Estimated by a model fitted to DFT

Calculations on Ge at a substitutional site next to a vanadium interstitial defect in diamond cubic silicon (space group Fd3̄m) with estimated hybrid DFT (HSE06) (remark: shallow levels aren't counted) yield a transition level below conduction band (+2/+1) of 0.76 eV.
With ML-estimated hybrid DFT (HSE06), we obtain for the P–Ni complex (P_Si–Niᵢ) in 3C-silicon carbide (remark: shallow levels aren't counted) a transition level below conduction band (+2/+1) of 1.89 eV.
With surrogate hybrid DFT (HSE06), we obtain for the In–Zn complex (In_Ga–Zn_Ga) in β-gallia (space group C2/m) (remark: shallow levels aren't counted) a transition level below conduction band (0/-1) of 3.2 eV.
With ML-estimated hybrid DFT (HSE06), we obtain for the K–Li complex (K_Si–Li_Si) in sinoite (disilicon dinitride oxide) (remark: shallow levels aren't counted) a transition level below conduction band (-1/-2) of 4.41 eV.
Calculations on Ag replacing Si next to a vanadium interstitial defect in quartz (silicon dioxide) (space group P3₂21) with ML-estimated hybrid DFT (HSE06) (remark: shallow levels aren't counted) yield a transition level below conduction band (-2/-3) of 0.32 eV.
With surrogate hybrid DFT (HSE06), we obtain for the Ti–H complex (Ti_Al–Hᵢ) in wurtzite aluminum nitride (space group P6₃mc) (remark: shallow levels aren't counted) a transition level below conduction band (+2/0) of 3.3 eV.
With surrogate hybrid DFT (HSE06), we obtain for the Ca–Lu complex (Ca_Hf–Lu_Hf) in ferroelectric orthorhombic hafnium dioxide (remark: shallow levels aren't counted) a transition level below conduction band (+2/+1) of 5.73 eV.
With estimated hybrid DFT (HSE06), we obtain for the C–La complex (C_O–La_Zn) in B4 zinc(II) oxide (remark: shallow levels aren't counted) a transition level below conduction band (+2/+1) of 1.86 eV.
With ML-hybrid DFT (HSE06), we obtain for the vacancy–Cl complex (V_C–Clᵢ) in cubic diamond (carbon) (remark: shallow levels aren't counted) a transition level below conduction band (0/-1) of 2.41 eV.
With ML-hybrid DFT (HSE06), we obtain for Ge on Zn's site next to Ta on Zn's site in zinc-blende ZnSe (space group F-43m) (remark: shallow levels aren't counted) a transition level below conduction band (+1/0) of 0.21 eV.
Calculations on the Sn–vacancy complex (Sn_Hf–V_O) in hafnium orthosilicate (space group I4₁/amd) with estimated hybrid DFT (HSE06) (remark: shallow levels aren't counted) yield a transition level below conduction band (+2/0) of 4.39 eV.
With ML-hybrid DFT (HSE06), we obtain for the Nb–Ga complex (Nb_Ga–Gaᵢ) in alpha-gallium(III) nitride (remark: shallow levels aren't counted) a transition level below conduction band (+2/+1) of 1.21 eV.
Calculations on the Li–N complex (Li_In–N_O) in bixbyite indium sesquioxide with ML-hybrid DFT (HSE06) (remark: shallow levels aren't counted) yield a transition level below conduction band (+1/0) of 0.2 eV.
With ML-hybrid DFT (HSE06), we obtain for the Re–O complex (Re_Zr–Oᵢ) in HZO (space group Pc) (ordered alloy) (remark: shallow levels aren't counted) a transition level below conduction band (-2/-3) of 0.8 eV.
With ML-hybrid DFT (HSE06), we obtain for the vacancy–Cr complex (V_P–Crᵢ) in zinc-blende gallium(III) phosphide (space group F4̄3m) (remark: shallow levels aren't counted) a transition level below conduction band (+2/+1) of 1.96 eV.